These notes report only estimates from a machine-learned model of what the named methods would give, not calculations or measurements. Some random noise has been added.

The estimated HSE06 number for the association energy for neutral defects (> 0 is attractive) of a complex of a Si monovacancy and a Bi-for-Si substitution in β-trisilicon tetranitride (P6$_{3}$/m, no. 176) is 6.4 eV.
Entry for an extra ruthenium atom on the monolayer in the first coordination shell of titanium at a site normally held by W in monolayer WSe2 (remark: all defects neutral): estimated HSE06 binding energy = 2.0 eV.
The segregation energy (final minus initial energy as the dopant leaves the semiconductor interior for the best interface site) that estimated r2SCAN assigns to the ErSi (CrB type)/Ge(110) heterointerface hosting gallium on a host lattice site (remark: an idealized interface) is -0.5 eV.
Estimated HSE06 | interstitial ruthenium bound to a vacancy whose nearest neighbours include three Bi in diamond cubic Si (Fd3̄m) | interstitial binding energy (relative to the existing neutral cluster and a distant neutral interstitial, positive if bound) | 1.3 eV
For a single iron interstitial at the interface that Si(110) forms with Al (remark: an idealized interface), we find the estimated r2SCAN best-site segregation energy (interface minus semiconductor interior) to be about -2.88 eV.
Estimated HSE06 binding energy (positive if they attract) (between neutral defects) for the aluminum-silver pair (Alᵢ–Ag_Y) in cubic yttrium oxide (Ia3̄, #206): 7.3 eV.
Estimated HSE06 puts the binding energy (positive if they attract) (between neutral defects) for the ruthenium–platinum complex (Ru$_{\mathrm{Ge}}$–Pt$_{\mathrm{i}}$) in zinc blende Si$_{0.5}$Ge$_{0.5}$ (F$\bar{4}$3m, no. 216, atomically ordered alloy) at 1.4 eV.
Question: For arsenic on a host lattice site at the Ir2Si/Ge(001) interface (remark: an idealized interface), what is the dopant segregation energy in estimated r2SCAN? Answer: about -0.97 eV.
For FeB-structured TiSi(210) covered first with carbon at a coverage of 3/4 ML and then with Sb(0001) (remark: not checked against measurements), the estimated r2SCAN relaxed separation work (lower of the values for leaving the impurity on the film or on the substrate) is about 0.31 J/m^2.
In this work, the energy of segregation (dopant at the optimal interface site minus dopant in the semiconductor) for the PtGe2/Ge(111) interface with a single magnesium atom replacing Ge (remark: an idealized interface) at the estimated r2SCAN level is -2.2 eV.
For the Ni(111)/Si3N4(0001) (α-silicon nitride type) stack with nitrogen at 11.6 atoms per nm² between the layers (remark: this method failed its lab check), the estimated r2SCAN+rVV10 relaxed interfacial work of separation is 2.4 J/m^2.
The relaxed separation work (lower of the values for leaving the impurity on the film or on the substrate) for the interface between Re(0001) and ZrO2(-111) (baddeleyite type) containing 1.4e15 atoms/cm² of boron (remark: not checked against measurements), according to estimated r2SCAN, is 1.4 J/m^2.
